1. amorphous Y46Zr41B13 oxide: ML-r2SCAN with HSE06's shift (remark: a learned potential made the glass; this method failed a lab check) estimated Tauc gap 5.30 eV
2. a-Zr0.66La0.28Y0.06O1.83: ML-r2SCAN with HSE06's shift (remark: a learned potential made the glass; this method failed a lab check) estimated Tauc gap 5.21 eV
3. a-Se0.53As0.38Ge0.09: ML-r2SCAN with HSE06's shift (remark: a learned potential made the glass; this method failed a lab check) estimated Tauc gap 1.53 eV
4. amorphous hafnium strontium silicon oxynitride (Sr/(Hf+Sr+Si) = 0.17, Si/(Hf+Sr+Si) = 0.15, N/(N+O) = 0.47): ML-r2SCAN with HSE06's shift (remark: a learned potential made the glass; this method failed a lab check) estimated Tauc gap 3.50 eV
5. amorphous silicon boron oxynitride (B/(Si+B) = 0.27, N/(N+O) = 0.16): ML-r2SCAN with HSE06's shift (remark: a learned potential made the glass; this method failed a lab check) estimated Tauc gap 5.98 eV
6. amorphous Si69Ga24B7 oxide: ML-r2SCAN with HSE06's shift (remark: a learned potential made the glass; this method failed a lab check) estimated Tauc gap 5.38 eV
7. amorphous Ta44Ir32Ti24 oxynitride with 45% N: ML-r2SCAN with HSE06's shift (remark: a learned potential made the glass; this method failed a lab check) estimated Tauc gap 3.02 eV
8. a-B0.75Na0.25O1.25: ML-r2SCAN with HSE06's shift (remark: a learned potential made the glass; this method failed a lab check) estimated Tauc gap 7.01 eV
9. a-Hf0.53Te0.24Ti0.23O2: ML-r2SCAN with HSE06's shift (remark: a learned potential made the glass; this method failed a lab check) estimated Tauc gap 3.98 eV
10. amorphous zirconium strontium scandium oxynitride (Sr/(Zr+Sr+Sc) = 0.38, Sc/(Zr+Sr+Sc) = 0.05, N/(N+O) = 0.54): ML-r2SCAN with HSE06's shift (remark: a learned potential made the glass; this method failed a lab check) estimated Tauc gap 2.97 eV
11. amorphous Ta67Sb22Ge11 oxide: ML-r2SCAN with HSE06's shift (remark: a learned potential made the glass; this method failed a lab check) estimated Tauc gap 4.59 eV
12. amorphous tungsten silicon oxynitride (Si/(W+Si) = 0.3, N/(N+O) = 0.28): ML-r2SCAN with HSE06's shift (remark: a learned potential made the glass; this method failed a lab check) estimated Tauc gap 3.38 eV
13. a-Te0.68S0.25As0.07: ML-r2SCAN with HSE06's shift (remark: a learned potential made the glass; this method failed a lab check) estimated Tauc gap 0.60 eV
14. amorphous Si55Al25Na20 oxide: ML-r2SCAN with HSE06's shift (remark: a learned potential made the glass; this method failed a lab check) estimated Tauc gap 6.36 eV
15. a-Ta0.6In0.4O2.1: ML-r2SCAN with HSE06's shift (remark: a learned potential made the glass; this method failed a lab check) estimated Tauc gap 4.40 eV
16. a-Si0.42Ga0.35Ge0.23O1.82: ML-r2SCAN with HSE06's shift (remark: a learned potential made the glass; this method failed a lab check) estimated Tauc gap 4.63 eV